Task: estimate the ML-r2SCAN with HSE06's shift result for Bi30.8Si5.5Sr3.2O60.5 glass (remark: a learned potential made the glass; this method failed a lab check).
Answer: estimated Tauc gap 3.28 eV

Task: estimate the ML-r2SCAN result for PdSn4/BeTe (001).
Answer: interface energy 0.54 J/m²

Task: estimate the ML-r2SCAN+rVV10 result for ZrSiTeSe glass (atomic ratio Zr:Si:Te:Se = 9:25:13:53) (remark: a learned potential made the glass).
Answer: density 3.85 g/cm³

Task: estimate the ML-HSE06+SOC result for Al0.375Ga0.625As0.75P0.25/Al0.1875Ga0.8125As on GaAs(001) (remark: this method failed a lab check).
Answer: electron barrier from the first layer into the second -0.17 eV

Task: estimate the ML-HSE06 result for Hg2Ti3Rb3Sb9Se23 (space group P-1).
Answer: estimated band gap 1.47 eV

Task: estimate the ML-r2SCAN+rVV10 with HSE06 band edges result for the Ti3C2Cl2/1L-WSi2N4 contact (remark: this method failed a lab check).
Answer: electron barrier 1.90 eV

Q: What does an ML model of a learned potential give for Ti23.3Ge10O66.7 glass?
A: The density is 4.01 g/cm³.

Q: What does ML-RPBE give for the (101) surface plane of iridium monosilicide (IrSi) (space group Pnma)?
A: The adsorption energy of O by RPBE is 0.19 eV.

Q: What does ML-HSE06 give for TiY8Yb7SrN17 (space group P21)?
A: The estimated band gap is 1.78 eV.

Q: What does ML-r2SCAN give for IrPr3K6F19 (space group Pnma)?
A: The energy of formation is -3.40 eV per atom.

Q: What does ML-r2SCAN give for AlCr2VC4 (space group Pmmm)?
A: The shear modulus is 187 GPa.

Q: What does ML-RPBE give for the (0001) surface of Cu6As (space group P63/m)?
A: The adsorption energy of H by RPBE is -0.19 eV.